BaNaP₃O₉ (space group P2₁2₁2₁, no. 19), Mg_Na defect, optimal growth conditions for forming the defect by ML-r²SCAN with HSE06 band edges (remark: further charges may be stable) -> ΔHf (EF = E_VBM + Eg/2) 0.6 eV
CdGeAs₂ (space group I4̄2d, no. 122), V_Ge defect, optimal growth conditions for forming the defect by ML-r²SCAN+rVV10 with HSE06 band edges (remark: further charges may be stable) -> ΔHf (EF = E_VBM + Eg/2) 1.5 eV
ZnBePo₂ (space group I4̄2d, no. 122), Liᵢ defect by an ML model of the study of a defect (r²SCAN, against HSE06's band edges) (remark: further charges may be stable) -> defect formation enthalpy at mid-gap EF under the growth conditions most favourable to the defect 1.0 eV
NaP (space group P2₁2₁2₁, no. 19), O_P defect, optimal growth conditions for forming the defect by ML-r²SCAN with HSE06 band edges (remark: further charges may be stable) -> ΔHf (EF = E_VBM + Eg/2) 2.2 eV
Zn₄MgS₅ (space group Cmc2₁, no. 36), V_S defect by an ML model of the study of a defect (r²SCAN+rVV10, against HSE06's band edges) (remark: further charges may be stable) -> defect formation enthalpy at mid-gap EF under the growth conditions most favourable to the defect 2.1 eV
Zn₇MgO₈ (space group Cm, no. 8), Hᵢ defect by an ML model of the study of a defect (r²SCAN, against HSE06's band edges) (remark: further charges may be stable) -> defect formation enthalpy at mid-gap EF under the growth conditions most favourable to the defect 0.6 eV
HfMn₂Se₄ (space group Cmmm, no. 65), Fe_Hf defect, optimal growth conditions for forming the defect by ML-r²SCAN+rVV10 with HSE06 band edges (remark: further charges may be stable) -> ΔHf (EF = E_VBM + Eg/2) 0.4 eV
Al₃GaO₆ (space group R3̄, no. 148), Clᵢ defect by an ML model of the study of a defect (r²SCAN, against HSE06's band edges) (remark: further charges may be stable) -> defect formation enthalpy at mid-gap EF under the growth conditions most favourable to the defect 8.7 eV
Zn3Te2Se (space group Cc), Br on Se's site, in the growth that favours it most by ML-r²SCAN+rVV10 with HSE06 band edges (remark: further charges may be stable) -> ΔHf (EF = E_VBM + Eg/2) 0.6 eV
CeYPdSe3 (space group Cmcm), Ce on Se's site by an ML model of the study of a defect (r²SCAN+rVV10, against HSE06's band edges) (remark: further charges may be stable) -> defect formation enthalpy at mid-gap EF under the growth conditions most favourable to the defect 4.0 eV
Pb₂PdSm₂Ba₂O₁₀ (space group P1, no. 1), V_Pd defect, optimal growth conditions for forming the defect by ML-r²SCAN with HSE06 band edges (remark: further charges may be stable) -> ΔHf (EF = E_VBM + Eg/2) 2.0 eV
AuGeAs (space group C2, no. 5), W_As defect, optimal growth conditions for forming the defect by ML-r²SCAN with HSE06 band edges (remark: further charges may be stable) -> ΔHf (EF = E_VBM + Eg/2) 3.6 eV
BeZnSe₂ (space group Pmn2₁, no. 31), V_Zn defect, optimal growth conditions for forming the defect by ML-r²SCAN+rVV10 with HSE06 band edges (remark: further charges may be stable) -> ΔHf (EF = E_VBM + Eg/2) -0.1 eV
SrSCl (space group Immm, no. 71), Hᵢ defect by an ML model of the study of a defect (r²SCAN+rVV10, against HSE06's band edges) (remark: further charges may be stable) -> defect formation enthalpy at mid-gap EF under the growth conditions most favourable to the defect 1.5 eV
BiCa₂F (space group P2₁/c, no. 14), Te_Bi defect, optimal growth conditions for forming the defect by ML-r²SCAN+rVV10 with HSE06 band edges (remark: further charges may be stable) -> ΔHf (EF = E_VBM + Eg/2) 0.2 eV
Al₄C₂SeS (space group I4̄, no. 82), Sb_Se defect, optimal growth conditions for forming the defect by ML-r²SCAN with HSE06 band edges (remark: further charges may be stable) -> ΔHf (EF = E_VBM + Eg/2) 2.3 eV